Machine-learning estimates, not calculations

Calculations on Ta3Al2C(100) [P4132]/Fe(100) [Im-3m] with estimated r2SCAN+rVV10 yield a work per unit area to separate the interface into two free surfaces of 3.91 J/m2.
Calculations on Pd3Sn(100) [Pm-3m]/SrNb4O6(001) [P4/mmm] with estimated r2SCAN+rVV10 yield a work per unit area to separate the interface into two free surfaces of 1.72 J/m2.
Calculations on HfB2(10-11) [P6/mmm]/WSe2(0001) [P63/mmc] with estimated r2SCAN+rVV10 (remark: this method failed a lab check: work of separation) yield a work per unit area to separate the interface into two free surfaces of 0.76 J/m2.
With estimated r2SCAN+rVV10, we obtain for YCu5(10-10) [P6/mmm]/HfRu(100) [Pm-3m] a work per unit area to separate the interface into two free surfaces of 4.2 J/m2.